# Estimates from a network trained on simulations for possibly hypothetical materials (not calculations)

When YNbNi2Sn2 in Pmn21 is calculated with ML-r2SCAN shifted to the HSE06 gap, the ideal solar cell efficiency η (thickness L = 0.5 μm, direct absorption) is 11.7 %.
We ran ML-r2SCAN shifted to the HSE06 gap + SOC on Be2(CO3)(S2O3) in Pnma and found that its ideal solar cell efficiency η (thickness L = 0.5 μm, direct absorption) is 0.0 %.
We ran ML-r2SCAN shifted to the HSE06 gap + SOC on Cs₃K₂AuSb₂ in R3̄m, rhombohedral and found that its ideal solar cell efficiency η (thickness L = 0.5 μm, direct absorption) is 21.4 %.
We ran ML-r2SCAN+rVV10 shifted to the HSE06 gap on Y₂SiCl₂ in P3̄m1, trigonal and found that its ideal solar cell efficiency η (thickness L = 0.5 μm, direct absorption) is 7.7 %.